Machine-learning estimates, not calculations

VN(100) (Fm3̄m) on a ZrNi₃(101̄0) (P6₃/mmc) substrate / ML-predicted r2SCAN+rVV10 / work of separation (WoS) 2.73 J m-2
CaGeN₂(001) (I4̄2d) on a CaMg₂Sb₂(0001) (P3̄m1) substrate / ML-predicted r2SCAN+rVV10 / work of separation (WoS) 1.39 J m-2
PdCu₃(100) (Pm3̄m) on a Te(101̄0) (P3₁21) substrate / ML-predicted r2SCAN+rVV10 (remark: this method failed a lab check: work of separation) / work of separation (WoS) 1.87 J m-2
Pm-3m YB6(111) on Fm-3m YSe(100) / ML-predicted r2SCAN+rVV10 / work of separation (WoS) 1.09 J m-2
YPt₂(111) (Fd3̄m) on a Pt₃Si(110) (C2/m) substrate / ML-predicted r2SCAN+rVV10 / work of separation (WoS) 4.19 J m-2
Y₂BiO₂(103) (I4/mmm) on a CrO₂(100) (P4₂/mnm) substrate / ML-predicted r2SCAN+rVV10 / work of separation (WoS) 2.12 J m-2
Sn(101) (I4₁/amd) on a Ti₂Se(010) (Pnnm) substrate / ML-predicted r2SCAN+rVV10 / work of separation (WoS) 2.22 J m-2
ZrNi₃(101̄0) (P6₃/mmc) on a V(100) (Im3̄m) substrate / ML-predicted r2SCAN+rVV10 / work of separation (WoS) 4.59 J m-2